non-crystalline SiO2-Nb2O5 (molar ratio 90.1:9.9) | ML-r2SCAN (remark: a learned potential made the glass) | formation energy: -2.90 eV/atom
amorphous Ge14Sb40Te46 | ML-r2SCAN+D3 (remark: a learned potential made the glass) | formation energy: 0.04 eV/atom
amorphous Sb35Y29Ta24Sc12 oxide | ML-r2SCAN (remark: a learned potential made the glass) | formation energy: -2.81 eV/atom
non-crystalline Te48Se27Sb16Ge9 | ML-r2SCAN+D3 (remark: a learned potential made the glass) | formation energy: -0.03 eV/atom
amorphous As76Sr15Ti9 oxide | ML-r2SCAN (remark: a learned potential made the glass) | formation energy: -2.12 eV/atom
non-crystalline La0.47Si0.44Al0.09O1.03N0.46 | ML-r2SCAN (remark: a learned potential made the glass) | formation energy: -2.73 eV/atom
non-crystalline S67Ge23As10 | ML-r2SCAN+D3 (remark: a learned potential made the glass) | formation energy: -0.20 eV/atom
amorphous Si63Sr37 oxynitride with 35% N | ML-r2SCAN (remark: a learned potential made the glass) | formation energy: -2.41 eV/atom
non-crystalline Al2O3-SrO (molar ratio 70.9:29.1) | ML-r2SCAN (remark: a learned potential made the glass) | formation energy: -3.17 eV/atom
non-crystalline Sc0.5Ga0.45Sr0.05O0.78N0.46 | ML-r2SCAN (remark: a learned potential made the glass) | formation energy: -2.22 eV/atom
non-crystalline Si0.79Al0.11Y0.1O1.65N0.16 | ML-r2SCAN (remark: a learned potential made the glass) | formation energy: -2.81 eV/atom
non-crystalline Sb79Si14As7 | ML-r2SCAN+D3 (remark: a learned potential made the glass) | formation energy: 0.02 eV/atom
non-crystalline GaO0.8N0.47 | ML-r2SCAN (remark: a learned potential made the glass) | formation energy: -1.64 eV/atom
non-crystalline Te43Sb22Ge17S10La8 | ML-r2SCAN+D3 (remark: a learned potential made the glass) | formation energy: -0.19 eV/atom
non-crystalline Si0.73Al0.18Sr0.09O0.99N0.56 | ML-r2SCAN (remark: a learned potential made the glass) | formation energy: -2.25 eV/atom
non-crystalline SiO2-Ta2O5 (molar ratio 90.1:9.9) | ML-r2SCAN (remark: a learned potential made the glass) | formation energy: -2.92 eV/atom